# Values estimated by a neural network for real and hypothetical materials (not calculations)

compound & symmetry & system & method & remark & result \\
\hline
SrIn2H8 & P4/mnc & - & ML-DFT-r2SCAN & - & predicted band gap 2.75 eV \\
Cr(110)–Sn-ended CaSnO3(010) interface & - & - & ML-r²SCAN+rVV10 with HSE06 band edges & - & electron barrier 0.63 eV \\
orthorhombic Rb3Sb2Sm & Pccm & - & ML-r²SCAN+rVV10 & - & energy of formation -0.78 eV per atom \\
tetragonal AlIr3Si2Sn6Zn2 & I-4 & - & ML-DFT-r2SCAN & - & energy of formation -0.20 eV per atom \\
rhombohedral GaSc2Si & R-3m & - & ML-DFT-HSE06 & - & predicted band gap 0.00 eV \\
monolayer PtS2 on 1T-TaSe2 & - & - & ML-r²SCAN+rVV10 & - & unrelaxed work of separation 0.29 J/m² \\
Mg2Ti4O9F2 & C2/m & interstitial O, in the growth that favours it most & ML-r²SCAN with HSE06 band edges & further charges may be stable & formation energy with Fermi level in mid gap 2.38 eV \\
cubic CaSi4W & F-43m & - & ML-DFT-r2SCAN & - & shear modulus 62 GPa \\
Pt(100)/CuInTe2(110) stack & - & - & ML-r²SCAN+rVV10 with HSE06 band edges & this method failed a lab check & electron barrier 0.22 eV \\
Ca(001)–SrMoO4(001) interface & - & - & ML-r²SCAN+rVV10 with HSE06 band edges & - & electron barrier 0.40 eV \\
trigonal Ni22Sc3Ti3Zn8 & P-3m1 & - & ML-DFT-r2SCAN & - & plasma frequency 2.40 eV \\
tetragonal Fr2KH8C14N5 & P42/m & - & ML-DFT-r2SCAN & - & energy of formation -0.07 eV per atom \\